ML-r2SCAN meta-GGA gives Sc3Ni8Sn (space group P3m1) a N(EF) of 0.8 per eV per atom.